formula; symmetry; functional; predicted bandgap [eV]
MgBiO2; C2/m; ML-DFT-HSE06; 0.00
Ca6Cd6Te5Se4S3; Cc; ML-DFT-HSE06; 2.36
Sr3AuIn3Al2; P-62m; ML-DFT-HSE06; 0.00
Rb2TlInO4; I-4; ML-DD-r2SCANH with spin-orbit coupling; 3.36
C12H9Cl3N2Cd; P-1; ML-DFT-HSE06; 3.35
Sr2SeO5; I4mm; ML-DFT-HSE06; 3.68
YSiP; Cc; ML-DFT-HSE06; 0.00
CsScS2; P3121; ML-HSE06 with spin-orbit coupling; 3.75
Sr2MgNpO6; P21212; ML-HSE06+D3; 4.12
K8Sr2Se4ReO20(AsO4); P1; ML-DFT-HSE06; 3.78
stannite Cu2MgSnS4; -; ML-HSE06 with spin-orbit coupling; 1.52
CeInOSe2; P4/nmm; ML-DFT-HSE06; 0.00
V2Se5; P4mm; ML-DFT-HSE06; 0.15
Mg16Zn3Cd10Se2S26; P1; ML-DFT-HSE06; 2.89
K3Sr2PuO6; C2/m; ML-DFT-HSE06; 3.25
CsNa8Br; R3m; ML-DFT-HSE06; 0.00
TlS2PuBr8; P2/m; ML-DFT-HSE06; 1.77
YAl2RhC; P4/mmm; ML-DFT-HSE06; 0.00
KC3O5Br4H; P21/c; ML-DFT-HSE06; 4.14
Cu2ZnIrO6; R3; ML-DFT-HSE06; 0.86
Np2TlCo3F16; P1; ML-DFT-HSE06; 2.85
MgZnIn2As2Se2; R3m; an ML model of an optimally tuned hybrid with spin-orbit coupling; 1.24
CdZnS2; Pna21; ML-DFT-HSE06; 2.71
Pa2AmO7; R-3m; ML-QSGW; 3.30